Surrogate-model predictions.

[ML-r2SCAN meta-GGA] Ni₄ZnMg₄La₂Ca [R3m]: ΔEf = -0.2 eV/atom
[ML-r2SCAN meta-GGA] Ta2Ag5Si [Pbam]: ΔEf = 0.1 eV/atom